Output of a DFT surrogate for materials that may not exist (not first-principles results)

At the ML-HSE06 level, Cr7Cs24PO28 (P1, no. 1) shows a magnetisation of 0.020 T.

At the ML-r2SCAN level, Ir2Rh5 (C2/m, no. 12) shows a density of 15.4 g/cm³.

According to ML-r²SCAN+rVV10, InAlMgY6CaSe6 (Fm-3m, no. 225) has a Young's modulus of 105 GPa.

At the ML-r2SCAN level, BaDy3Fe6Ge3Rh5 (P-42m, no. 111) shows a width of hyperbolic range of 0.000 eV.